Estimates, from a fitted model

For each compound: ML-estimated enthalpy of formation [eV/atom]; ML-estimated thermal conductivity [W/m·K]; ML-estimated Debye temperature [K]
AgInO7V2 = -1.98, 1.93, 327
GdGa3 intermetallic = -0.58, 29.7, 256
scandium manganese gallium chloride ScMn3Ga6Cl27 = -1.52, 1.05, 183
DyInSe3 = -1.36, 1.02, 193
Mn3Mo intermetallic = -0.04, 10.4, 421
Ni2ScIn intermetallic = -0.48, 36.6, 345
Ta2O2(S2O5)(SO3)2 [Pc] = -1.89, 3.41, 265
WI6 = -0.14, 0.85, 104